Estimates, from a fitted model

ML-estimated Debye temperature [kelvins]:
YSnCr = 270
Zr4Mn0.2Pd1.8O = 208
HfOs1.5C0.5 = 341
Ce3Ta6Nb2 = 157
RbNaMgAs2O7 = 378
Ge2CIn = 305
CeYSb = 222
ZrMnSb2 = 256
ScW2 = 318
Li3Zn2PO6 = 509
Pnma CaMg2Se = 339
P63/mmc Te2Fe3 = 218
GeB2O5 = 621
InCu2Sb2Se2O4 = 246
P63/mmc Zr2Al0.2Pb0.8C = 372
Ca0.75Sr0.25Pd3P = 238
Ta5PB2 = 430
Pm-3m SmHg = 169
CsGdYTlS4 = 218
Hf13S24 = 231
Ca2CuGe3 = 329
LaP2Rh2 = 356
KNi2O2 = 321
Mn2VF8 = 354
C2/m Tm3Ge4Pt7 = 248
GeP12S31 = 213
CoCuBi3 = 155
NbCu4Ag = 327
Cmme Pr(GaGe)2 = 273
VCoSiRh = 378
BaSiAg2S4 = 223
CaCu13 = 336